Machine-learning estimates, not calculations

ML-predicted r2SCAN+rVV10 run on Cu(111) on top of NbPd3(001) finished: ideal work of separation = 3.84 J m-2
ML-predicted r2SCAN+rVV10 run on R-3 Pd20Te7(11-20) on Fm-3m PbTe(110) (remark: this method failed a lab check: work of separation) finished: ideal work of separation = 1.17 J m-2
ML-predicted r2SCAN+rVV10 run on Fm-3m Rh(111) on Immm Na2PtO2(011) (remark: this method failed a lab check: work of separation) finished: ideal work of separation = 0.89 J m-2
ML-predicted r2SCAN+rVV10 run on Ca(111) on N-ended Ta2N(−12−11) (ε-Fe2N structure) (remark: this method has passed no lab check, and failed one on pairs that react) finished: ideal work of separation = 1.99 J m-2
ML-predicted r2SCAN+rVV10 run on Mo(110) on top of hexagonal CuAlO2(10-10) (remark: this method failed a lab check: work of separation) finished: ideal work of separation = 1.88 J m-2
ML-predicted r2SCAN+rVV10 run on Na(110)/ScN(001) (remark: this method failed its lab check) finished: ideal work of separation = 0.53 J m-2
ML-predicted r2SCAN+rVV10 run on NbC(100) on top of MgB4(101) (remark: this method failed a lab check: work of separation) finished: ideal work of separation = 2.19 J m-2
ML-predicted r2SCAN+rVV10 run on NdB3O6(10-1) on top of orthorhombic CsPbBr3(010) finished: ideal work of separation = 0.54 J m-2
ML-predicted r2SCAN+rVV10 run on LaRh2(111) on top of ZrS3(001) (remark: this method failed a lab check: work of separation) finished: ideal work of separation = 1.88 J m-2
ML-predicted r2SCAN+rVV10 run on VRh3(110) on top of Gd2BiO2(001) finished: ideal work of separation = 3.23 J m-2
ML-predicted r2SCAN+rVV10 run on Mo2B(101) on top of YPtSb(110) (remark: this method failed a lab check: work of separation) finished: ideal work of separation = 3.1 J m-2
ML-predicted r2SCAN+rVV10 run on RuO2(100) on top of PbBrF(001) (remark: this method failed a lab check: work of separation) finished: ideal work of separation = 0.28 J m-2
ML-predicted r2SCAN+rVV10 run on Ta6S(10-1) on top of cubic CdS(110) (remark: this method failed a lab check: work of separation) finished: ideal work of separation = 1.76 J m-2
ML-predicted r2SCAN+rVV10 run on Zn(0001)/C49-structured TiSi2(111) (remark: this method has passed no lab check, and failed one on pairs that react) finished: ideal work of separation = 1.48 J m-2
ML-predicted r2SCAN+rVV10 run on SrPd5(10-10) on top of Mg4Ta2O9(0001) (remark: this method failed a lab check: work of separation) finished: ideal work of separation = 1.01 J m-2
ML-predicted r2SCAN+rVV10 run on AlN(10-10) on top of Ba2Bi2O5(100) finished: ideal work of separation = 1.16 J m-2
ML-predicted r2SCAN+rVV10 run on Ir(111) on top of TiO2(101) (I4_1/amd) (remark: this method failed a lab check: work of separation) finished: ideal work of separation = 1.16 J m-2
ML-predicted r2SCAN+rVV10 run on Sb(0001)/LaInO3(010) (remark: this method failed a lab check: a work of adhesion's change between two substrates) finished: ideal work of separation = 1.16 J m-2
ML-predicted r2SCAN+rVV10 run on Fd-3m ZnGa2O4(100) on Fddd Ag2SO4(011) finished: ideal work of separation = 1.05 J m-2
ML-predicted r2SCAN+rVV10 run on FePt(101) on top of InGaN2(100) [wurtzite (11-20)] (remark: this method failed a lab check: work of separation) finished: ideal work of separation = 1.85 J m-2
ML-predicted r2SCAN+rVV10 run on Mg2Sn(110) on top of SiO2(100) (P4_12_12) finished: ideal work of separation = 2.64 J m-2
ML-predicted r2SCAN+rVV10 run on CuPd(110) on Co-ended CoSi(111) (FeSi structure) (remark: this method has passed no lab check, and failed one on pairs that react) finished: ideal work of separation = 3.4 J m-2
ML-predicted r2SCAN+rVV10 run on Pm-3m KMgH3(110) on I4mm BaSrTi2O6(100) [perovskite (110)] finished: ideal work of separation = 2.07 J m-2
ML-predicted r2SCAN+rVV10 run on TiGe2(111) on top of K2O(111) (remark: this method failed a lab check: work of separation) finished: ideal work of separation = 0.57 J m-2